# ML estimates for known or invented materials

We ran ML-r2SCAN+U+rVV10 on Mg2GeAs2O6 [R-3] and found that its shear modulus is 31.4 GPa.
When a Sc2C(01-11)/BiTaO4(010) Schottky contact is calculated with ML-r2SCAN+rVV10 with HSE06 band edges (remark: this method failed a lab check), the electron barrier is 0.65 eV.
We ran ML-r2SCAN with HSE06 band edges on a VP4/BeTe(001) stack (remark: this method failed a lab check) and found that its electron barrier is 1.97 eV.
When Pr2La2Sr3O9 [R32] is calculated with ML-r²SCAN, the hole mass is 2.68 m_e.
We ran ML-r²SCAN on Al4As2O9 [Pbam] (remark: without LO-TO splitting) and found that its highest zone-center phonon is 988 cm-1.
We ran ML-r²SCAN on the Au5Cu6Ge (101) surface [Immm] and found that its surface energy is 1.13 J/m2.
When a neutral oxygen vacancy (VO) in RuHg2SrNa2O7 [C2/m] (oxygen-rich environment) is calculated with ML-r²SCAN, the formation energy is 1.29 eV.
When K4Rb2Cl3F3 [Cm] is calculated with ML-r2SCAN+rVV10, the electron effective mass is 0.51 m_e.
We ran ML-r²SCAN on a neutral Pt vacancy in IrPdPt2 [P4/mmm] (Pt-rich) and found that its formation energy is 1.17 eV.
When C14H13N3O6 [P2_1] is calculated with ML-r²SCAN, the predicted band gap is 2.29 eV.
We ran ML-r2SCAN+rVV10 with HSE06 band edges on a TiSi(001)/BaPdS2(110) Schottky contact (remark: this method failed a lab check) and found that its electron barrier is 0.01 eV.
We ran ML-r2SCAN+rVV10 on AgMg(110) on a LaInO3(100) (orthorhombic perovskite structure) substrate (remark: this method failed a lab check) and found that its work of separation is 1.63 J/m².
We ran ML-r2SCAN+rVV10 on PrB6(111)/La4Ti3O12(01-12) (remark: this method failed a lab check) and found that its work of separation is 1.21 J/m².
We ran ML-HSE06 + spin-orbit coupling on the Si1−xGex (x = 0.34375)–CdxMg1−xSe (x = 0.125) heterointerface, coherently strained to (001)-oriented In0.375Al0.625As (remark: this method failed a lab check) and found that its hole barrier from the first layer into the second is 1.81 eV.
When melt-quenched amorphous Ge40Sn40Te20 is calculated with ML-r2SCAN with HSE06's shift (remark: a learned potential made the glass; this method failed a lab check), the predicted Tauc gap is 0.27 eV.
When SnAl2S [I-42d] is calculated with ML-r2SCAN+rVV10 (remark: without LO-TO splitting), the highest zone-center phonon is 396 cm-1.
We ran ML-HSE06, on the structure from r2SCAN+rVV10 on Ca2ZrMnMoSe6 [C2/m] and found that its electronic permittivity in HSE06 is 8.6.
We ran ML-HSE06 on Li2SbF5 [Cm] and found that its electronic permittivity is 2.24.
When BeHfY2Si2 [P6_3/mmc] is calculated with ML-r2SCAN, from the Fermi surface, the mean plasma frequency is 3.17 eV.
When RuMo2Ti2 [I4/mmm] is calculated with ML-r²SCAN, the formation energy is -0.43 eV/atom.
When melt-quenched amorphous Sb32Si11Se57 is calculated with an ML model of a learned potential, the density is 4.59 g/cm³.
We ran ML-r²SCAN on W on Ge(001) and found that its interface energy is 1.92 J/m².
When interstitial O in TlBiO3 [R3c] is calculated with ML-DD-RSH-CAM (remark: further charges may be stable), the transition level above valence band (+1/0) is 1.31 eV.
When ordered MgGe0.5Si0.5Se2 [I-4] is calculated with ML-r²SCAN, the electron effective mass is 0.54 m_e.
When BaZnC2N4 [Pbca] (at 300 kelvin) is calculated with ML-r²SCAN, the isotopically pure lattice thermal conductivity is 1.35 W/(m K).
We ran ML-r²SCAN on the (010) surface of Zr8O15H2 [Pmm2] and found that its ionization potential is 5.10 eV.
We ran ML-r²SCAN on an isolated Hf impurity in cobalt metal (Co) [Fm-3m] and found that its heat of solution from its element is -0.18 eV.
We ran ML-r2SCAN with HSE06 band edges on a MoRh3/O-terminated diamond(100) stack (remark: this method failed a lab check) and found that its electron barrier is 3.26 eV.
We ran ML-HSE06 on NiBiSr2O6 [I4/m] and found that its electronic permittivity is 6.62.
We ran ML-r2SCAN+U on SnTi9N14O55 [P-4] and found that its electron effective mass is 11.4 m_e.
We ran ML-r²SCAN on a solid solution of cadmium in rhodium at a temperature of 600 K and found that its free energy of segregation to grain boundaries is -0.60 eV.
We ran an ML model of a dielectric-dependent hybrid + spin-orbit coupling on the LaAlxLu1−xO3 (x = 0.75)–LaInxLu1−xO3 (x = 0.25) heterointerface, coherently strained to (001)-oriented SrHf0.25Ti0.75O3 (remark: this method failed a lab check) and found that its electron barrier from the first layer into the second is 0.28 eV.